{"formula": "amorphous Ta58Al21La21 oxide", "xc": "ML-HSE06", "remark": "a learned potential made the glass", "estimated gap with tail states [eV]": 4.95}
{"formula": "glassy Ga18Ge48As19S15", "xc": "ML-HSE06", "remark": "a learned potential made the glass", "estimated band gap excluding tail states [eV]": 1.72}
{"formula": "amorphous Si81Y10Ti9 oxide", "xc": "ML-HSE06", "remark": "a learned potential made the glass", "estimated gap with tail states [eV]": 5.00}
{"formula": "glassy 52.7TeO2·19.8Sc2O3·27.5SiO2", "xc": "ML-r2SCAN", "remark": "a learned potential made the glass", "estimated gap with tail states [eV]": 2.94}